A fitted model's guesses for materials that may not exist (not simulated directly):

## CdZn2In4Se9 (C2)
ML-HSE06 results
predicted Eg: 1.73 eV

## Ti4H18N2O9As2Zn (P-1)
ML-r²SCAN+rVV10 results
formation enthalpy: -1.23 eV per atom

## melt-quenched amorphous La0.54B0.46O0.488N0.674
ML-r²SCAN results
remark: a learned potential made the glass
static relative permittivity εr: 20.3

## Er5As4Se(0 1 0) surface (Immm)
an ML model of the study of adsorption in HSE06+D4 (starting from r²SCAN's structures) results
NH3 adsorption energy (HSE06+D4): -0.98 eV

## barium aluminum borate difluoride (P-62c), chromium at the aluminum position
ML-DD-RSH-CAM results
remark: further charges may be stable
(0/-) level relative to the valence band maximum: 7.22 eV

## melt-quenched amorphous Hf46Ge18Se36
ML-r²SCAN+rVV10 results
remark: a learned potential made the glass
E_form: -0.97 eV per atom

## Sr3Sc4Ga2Se3S9 (Fddd), (115) surface, from the bulk band edges
ML-r²SCAN+rVV10 results
IP: 5.76 eV

## trinickel phosphide (Pmmn)
ML-r²SCAN, quasi-harmonic to first order results
direction-averaged linear expansion coefficient αL(300 K) computed with the r2SCAN functional: 12.5 ppm/°C

## ordered ZnSe0.5S0.5 (P3m1), scandium at the zinc position
ML-r²SCAN with HSE06 band edges results
remark: further charges may be stable
(+/0) level relative to the valence band maximum: 2.55 eV

## amorphous Ba0.6Ga0.4O1.2 on 4H-SiC
ML-r²SCAN with hybrid band edges results
remark: a learned potential made the glass; this method failed a lab check
band offset CBM(Ba0.6Ga0.4O1.2) − CBM(4H-SiC): 0.00 eV

## ZnTe (110) contacted by Mo3Ga
ML-r²SCAN results
γ_int: 1.69 J/m²

## stannic sulfate (C2/c)
ML-r²SCAN+rVV10 results
formation enthalpy: -1.43 eV per atom

## TaCa2SiTe3 (C2/c)
ML-r²SCAN results
predicted Eg: 0.00 eV

## Pd8Cu3Ga8MgLa4 (P-43m)
ML-r²SCAN results
predicted Eg: 0.00 eV

## Hf4CN3(3 1 0) surface (Pm-3m)
ML-r²SCAN results
E_surf: 2.29 J/m²

## BiGaAs2 (R3m), (01-18) surface
ML-r²SCAN results
E_surf: 0.34 J/m²